junction between Ga$_{0.5625}$In$_{0.4375}$Sb and InSb$_{0.25}$P$_{0.75}$ on a (110) In$_{0.875}$Al$_{0.125}$As substrate by ML-HSE06 + SOC (remark: this method failed a lab check) -> ΔE$_c$ (InP$_{0.75}$Sb$_{0.25}$ relative to In$_{0.4375}$Ga$_{0.5625}$Sb) -0.45 eV